Surrogate-model predictions

zinc-blende BN, F occupying one N site in the first coordination shell of Mg substituting for B by ML-estimated HSE06 (remark: shallow levels aren't counted) → 0/-1 thermodynamic level (from VBM) 4.52 eV
wurtzite GaN [P63mc], fluorine substituting for nitrogen next to interstitial nickel by ML-predicted HSE06 (remark: shallow levels aren't counted) → thermodynamic charge transition level (+3/+2) from the valence band 0.38 eV
monoclinic ZrO2, first-neighbour pair formed by the Re_Zr substitutional defect and N on the O sublattice by surrogate HSE06 (remark: shallow levels aren't counted) → -1/-2 level, VBM-referenced 4.97 eV
polar orthorhombic HfO2, first-neighbour pair formed by the In_Hf substitutional defect and K on the Hf sublattice by ML-estimated HSE06 → binding energy when E_F lies at mid-gap -0.31 eV
4H-SiC [P63mc], nearest-neighbor pair of a Ni atom at an interstitial site and a Si atom occupying a C site by ML-estimated HSE06 (remark: shallow levels aren't counted) → (0/-1) level measured from the valence band maximum 3.09 eV
HfZrO4 [Pc], Al replacing a Hf atom paired with a Cd_Hf substitution, an ordered alloy by estimated HSE06 → association energy for Al_Hf(-1) + Cd_Hf(-2) → Al_Hf–Cd_Hf(-3) -0.01 eV
InGaZnO4 [P2/m], nearest-neighbor pair of sulfur on the oxygen site and a fluorine atom occupying an oxygen site, an ordered alloy by estimated HSE06 → association energy for F_O(+1) + S_O(+4) → F_O–S_O(+5) -1.14 eV
2H-AlN, silicon replacing an aluminum atom beside substitutional iron on the aluminum sublattice by ML-predicted HSE06 → charge-conserving binding energy for Fe_Al(0) + Si_Al(+1) → Fe_Al–Si_Al(+1) 0.04 eV
rhombohedral LaAlO3, nearest-neighbor pair of Hf substituting for Al and Be in place of one La atom by ML-predicted HSE06 (remark: shallow levels aren't counted) → transition level above valence band (+2/+1) 0.42 eV
In0.5Ga0.5As, with In and Ga in alternate (001) planes (the real alloy is mostly random), Sn_In-Cr_i complex by surrogate HSE06 → binding energy (positive if they attract) (Sn_In(+1) + Cr_i(+1) → Sn_In–Cr_i(+2)) -0.29 eV
zinc-blende BAs, Cd on B's site next to Se on As's site by surrogate HSE06 → energy gain upon Cd_B(0) + Se_As(+1) → Cd_B–Se_As(+1) 0.65 eV
Ga2O3 [C2/m], interstitial P in charge state -1, β-phase by surrogate r2SCAN → migration barrier 1 eV